Output of a DFT surrogate for possibly hypothetical materials (not first-principles results):

The (102) surface of Ag2HgSnTe4 [I-42m] was studied in ML-r2SCAN+rVV10, where its work function equals 5.22 eV.

Within ML-r2SCAN, the (100) surface of K1 Na1 O1 [Fm-3m] is found to have a surface energy per unit area of 0.40 J m⁻².

Cu1 Se3 Sr1 Y1 [Cmcm] was studied in ML-r2SCAN, where its hole mass equals 0.87 m0.

Within ML-r2SCAN, Ga6 Sc2 Y1 [P6/mmm] is found to have a ħω_p of 4.60 eV.

ordered Mg<sub>0.5</sub>Zn<sub>0.5</sub>V<sub>4</sub>O<sub>8</sub> [C2/c] was studied in ML-r2SCAN+U, where its average electron effective mass equals 7.8 m0.

ZrH on AlN(000-1) was studied in ML-r2SCAN with HSE06 band edges (remark: this method failed a lab check), where its φ<sub>Bn</sub> equals 2.00 eV.

Cd1 Cl6 Mg1 Sr1 [P-31c] was studied in ML-r2SCAN+rVV10, where its average electron effective mass equals 0.53 m0.

Mg vacancy in MgS [P42/mnm] was studied in ML-HSE06 (remark: further charges may be stable), where its charge-state transition level (1+/0) referenced to the VBM equals 0.85 eV.

LuHf3Pb4Ge3Si [P-6m2] was studied in ML-r2SCAN, where its ħω_p (r²SCAN) equals 3.69 eV.

The (100) surface of Mn3 O8 Sb2 [P4<sub>3</sub>32] was studied in ML-r2SCAN+U, where its surface energy per unit area equals 0.83 J m⁻².

Within ML-r2SCAN+rVV10, B8 H7 N1 P1 [P2<sub>1</sub>] is found to have a hole mass of 7.3 m0.

The (0001) surface of Ag3 Au3 In1 [R3] was studied in ML-r2SCAN, where its DFT-r2SCAN CO adsorption energy equals -0.34 eV.

KC<sub>3</sub>H [P1] was studied in ML-HSE06 (remark: without LO-TO splitting), where its highest Γ-point phonon frequency equals 2371 cm^-1.

Within ML-r2SCAN+rVV10, amorphous In80Ga11Sn9 oxide (remark: a learned potential made the glass) is found to have a tensile modulus of 111 GPa.

Within ML-r2SCAN, the (100) surface of Gd2 Mo1 O5 [P2<sub>1</sub>/c] (from the bulk band edges) is found to have an ionization energy of 3.58 eV.

Within ML-r2SCAN with HSE06 band edges, the K vacancy in Cd2 K4 Pb1 Sn1 [Amm2] (remark: further charges may be stable) is found to have a charge-state transition level (1+/0) referenced to the VBM of 0.08 eV.